At the ML-r2SCAN+rVV10 with HSE06 band edges level, P63/mmc Cd(0001) on F-43m CdTe(110) (remark: this method failed a lab check) shows a hole barrier of 0.91 eV.

At the ML-r2SCAN+rVV10 with HSE06 band edges level, P4/mmm NbIr(101) on I-42d SiO2(101), fit 2 (remark: this method failed a lab check) shows a hole barrier of 4.92 eV.